Estimates, from a fitted model

# ML-estimated band gap energy [eV]; ML-estimated thermal conductivity k [W/(m K)]; ML-estimated Debye θ [K]; ML-estimated bulk modulus K [gigapascals]
Na2In4Se7 is 2.22 1.21 165 23.4
Ce3Mg3PN4 is 1.29 3.33 415 106
KSnAs0.96P0.04 is 0.68 1.57 218 30.0
AlAs0.35Sb0.65 is 1.67 22.8 323 63
Eu0.3Gd1.7O3 is 4.01 3.59 370 138
Cs0.92K0.08PSe4 is 2.21 0.71 134 12.2
Tl2SnAs2P4S16 is 2.26 0.88 195 17.5
Sr3As3ClO10 is 4.87 1.86 367 73
Rb2HfBr2Cl4 is 4.41 0.68 151 14.8
Cr0.5Ga0.5Se is 1.04 2.81 221 49.7
Eu8.9Sn7Bi0.1O27 is 3.27 4.44 441 173
B0.9Ga0.1Sb is 1.27 74 434 103
Zn0.97Pt0.03S is 3.36 12.4 330 76
ZrTi2O6 is 3.50 3.50 622 173
rhombohedral CsCd4P3 (R-3m) is 1.15 1.50 211 36.5
Ca0.5Sn0.5Se is 1.07 1.29 238 47.4
CsTa3S2O12 is 3.94 2.37 316 60
AgErS2 is 2.50 1.10 223 65
La2Ga0.3234Al0.0066SbS5 is 1.87 0.93 259 52
Sr2.99Eu0.01Al2O6 is 5.39 3.06 483 127
LiCd0.1Mg1.9P3Se10 is 2.16 1.40 203 28.7
cubic KTaMoO6 (Fd-3m) is 3.31 2.12 346 79
In2FeS3.81Se0.19 is 1.39 2.08 257 55
orthorhombic Sc2Te2.4Mo0.6O12 (Pbcn) is 3.36 3.56 464 94